Estimated by a model fitted to DFT

{"compound": "tetragonal platinum(II) sulfide (101)/monoclinic arsenic telluride (201) interface", "method": "ML-r2SCAN+rVV10", "interface separation energy [J/m²]": 0.5}
{"compound": "cubic SrTl(100)/tetragonal CdZnTe2(001) [zincblende (100)] interface", "method": "ML-r2SCAN+rVV10", "remark": "this method failed a lab check: work of separation", "interface separation energy [J/m²]": 1.3}
{"compound": "body-centered tetragonal indium(001)/tetragonal dihafnium silicide (101) interface", "method": "ML-r2SCAN+rVV10", "interface separation energy [J/m²]": 2.3}
{"compound": "orthorhombic Cu2SnTe3(010)/tetragonal sodium octafluoroprotactinate(V) (110) interface", "method": "ML-r2SCAN+rVV10", "remark": "this method failed a lab check: work of separation", "interface separation energy [J/m²]": 0.2}
{"compound": "orthorhombic LaRh(001)/rhombohedral antimony(0001) interface", "method": "ML-r2SCAN+rVV10", "interface separation energy [J/m²]": 1.7}
{"compound": "orthorhombic dicobalt silicide (001)/bcc tungsten(100) interface", "method": "ML-r2SCAN+rVV10", "interface separation energy [J/m²]": 5.3}
{"compound": "Pm-3m SmRh(110) on R-3m PtCoO2(0001)", "method": "ML-r2SCAN+rVV10", "interface separation energy [J/m²]": 5.1}
{"compound": "cubic LaMg2(100)/fcc aluminum(110) interface", "method": "ML-r2SCAN+rVV10", "interface separation energy [J/m²]": 2.4}
{"compound": "P63/mmc Pt2Si3(10-10) on Fm-3m LuS(100)", "method": "ML-r2SCAN+rVV10", "interface separation energy [J/m²]": 1.8}
{"compound": "β-CdUO4(010)/monoclinic aluminum niobate (001) interface", "method": "ML-r2SCAN+rVV10", "interface separation energy [J/m²]": 0.9}
{"compound": "R-3m Ti8C5(01-12) on P4/nmm TmOI(001)", "method": "ML-r2SCAN+rVV10", "remark": "this method failed a lab check: work of separation", "interface separation energy [J/m²]": 0.6}
{"compound": "hexagonal thulium(10-10)/hexagonal La10Si8O3(10-10) interface", "method": "ML-r2SCAN+rVV10", "interface separation energy [J/m²]": 2.2}